Estimates from a network trained on simulations for real and hypothetical materials.

formula & space group & system & functional & remark & result \\
\hline
Al2Ge2O7 & C2/c & Mg on Al's site & ML-r²SCAN with HSE06 band edges & further charges may be stable & (0/-1) level relative to the valence band maximum 1.79 eV \\
BiOCl monolayer/Cr(100) & - & - & ML-r²SCAN+rVV10 with HSE06 band edges & this method failed a lab check & electron Schottky barrier -0.39 eV \\
Cs8 O10 Re1 Tc1 & #2 & - & ML-DFT (r2SCAN) & - & effective mass of holes 17.4 m_0 \\
ThMg2Ni5 & I4/mmm & (114) surface & an ML model of the study of adsorption in HSE06 (starting from r²SCAN's structures) & - & HSE06 ΔE_ads(H) -0.94 eV \\
Hf2 Mg1 O16 Pb1 V4 & #62 & - & ML-DFT (r2SCAN) & - & static dielectric constant ε_0 17.6 \\
Ge1 In1 Mg1 Nd1 Te2 & #166 & - & ML-DFT (r2SCAN) & - & compression modulus 26.3 GPa \\
amorphous HfSiO4 with a Pd overlayer & - & - & ML-DFT (r2SCAN) & a learned potential made the glass & unrelaxed interfacial separation energy per unit area 0.70 J/m^2 \\
Ba3 O9 Pu1 Zr2 & #164 & at a temperature of 300 K & ML-DFT (r2SCAN) & - & κ_lat without phonon-isotope scattering 3.7 W/mK \\
P63/mmc AgCoO2(10-10) on P-4m2 AlInAs2(001) [zincblende (100)] & - & - & ML-r²SCAN+rVV10 with HSE06 band edges & - & valence band step from AlInAs2 to AgCoO2 -1.52 eV \\
Rb3Na2Cu2F12 & Im-3m & - & ML-DFT (r2SCAN) & - & enthalpy of formation -2.38 eV atom⁻¹ \\
GaAs0.0625Sb0.9375/In0.25Al0.625Ga0.125As on ZnSe(001) & - & - & ML-HSE06+SOC & this method failed a lab check & valence band step from In0.25Al0.625Ga0.125As to GaAs0.0625Sb0.9375 1.36 eV \\
Al2 La1 Pt2 & #129 & Pt vacancy diffusion, path: the easiest & ML-r²SCAN on a learned potential's paths & - & activation energy for migration 1.60 eV \\
Cd2 Cl9 Cs3 Sn1 & #164 & at a temperature of 300 K & ML-r²SCAN+rVV10 & - & κ_lat without phonon-isotope scattering 0.58 W/mK \\
Al1 Nb2 O6 & #136 & (100) slab, from the bulk band edges & ML-hybrid DFT (HSE06) & - & valence band maximum below the vacuum level 6.10 eV \\
Cr(SeO3)F & P-1 & - & ML-hybrid DFT (HSE06) & - & electronic dielectric constant 3.55 \\
SrSnO3–NaSbO3 heterointerface on a (001) Ba0.5Sr0.5ZrO3 substrate & - & - & an ML model of a dielectric-dependent hybrid+SOC & this method failed a lab check & valence band step from NaSbO3 to SrSnO3 -0.18 eV \\
aluminum oxide & #167 & substitutional Hf on the Al site & ML-hybrid DFT (HSE06) & further charges may be stable & (+1/0) level relative to the valence band maximum 6.98 eV \\
Ce3 O9 Pt1 Zr1 & #69 & - & ML-hybrid DFT (HSE06) & - & predicted band gap E_g 1.92 eV \\
Ge2 N6 Sr1 Ti1 Zn2 & #2 & - & ML-DFT (r2SCAN) & - & shear elastic modulus 69 GPa \\
a-Hf-P-Ti (12 at.% P and 4 at.% Ti, balance Hf) & - & - & ML-DFT (r2SCAN) & a learned potential made the glass; the modulus is about 15% above a fully relaxed glass's & elastic modulus (E) 109 GPa \\
Cu1 S4 Zn3 & #121 & (100) slab & an ML model of the study of adsorption in HSE06+D4 (starting from r²SCAN's structures) & - & ΔE_O* (HSE06+D4) 1.85 eV \\
Au6 La5 Y1 & #71 & - & ML-DFT (r2SCAN) & - & plasma frequency ω_p 4.29 eV \\
melt-quenched amorphous indium tin silicon oxide (In0.79Sn0.14Si0.07O1.605) & - & - & ML-r²SCAN+rVV10 & a learned potential made the glass & dens. 6.56 g/cm³ \\
Ag1 Bi2 F1 Se3 & #11 & - & ML-DFT (r2SCAN) & - & predicted band gap E_g 0.85 eV \\
SnVO4 & C2/m & Sn and V on each other's sites, charge: 0 & ML-r²SCAN+U & - & formation energy of a pair of neighbouring anti-site defects 0.52 eV \\
Ba2 Ge1 Hg1 & #225 & (100) slab & ML-DFT (r2SCAN) & - & work function Φ 2.58 eV \\
monoclinic Ni5Ge3(001) contact on tetragonal AlInAs2(100) [zincblende (110)] & - & - & ML-r²SCAN+rVV10 with HSE06 band edges & this method failed a lab check & electron Schottky barrier 0.65 eV \\
Al2 Ce1 Ge2 & #164 & (10-12) slab & ML-DFT (r2SCAN) & - & surface formation energy 0.82 J/m^2 \\
melt-quenched amorphous aluminum tungsten hafnium oxide (W/(Al+W+Hf) = 0.25, Hf/(Al+W+Hf) = 0.24) & - & - & ML-r²SCAN with HSE06's shift & a learned potential made the glass; this method failed a lab check & predicted Tauc-plot optical bandgap 4.27 eV \\
GaS monolayer/HfN(100) & - & - & ML-r²SCAN+rVV10 with HSE06 band edges & this method failed a lab check & electron Schottky barrier 0.57 eV \\
O6 Pb2 Ti1 & #10 & (10-1) slab & ML-r²SCAN+rVV10 & - & surface formation energy 1.08 J/m^2 \\
F6 Fe7 & #166 & - & ML-DFT (r2SCAN) & - & plasma frequency ω_p 1.54 eV \\